Surrogate-model predictions for known or invented materials (not first-principles results):

Calculations on Ti<sub>2</sub>Ta<sub>3</sub> (R-3m) with ML-r²SCAN yield an estimated band gap with SOC of 0.00 eV.
With ML-r²SCAN, we obtain for AgNi<sub>2</sub>La<sub>5</sub> (I4/mcm) an ε<sub>2</sub>^inter(1.25 eV) of 37.8.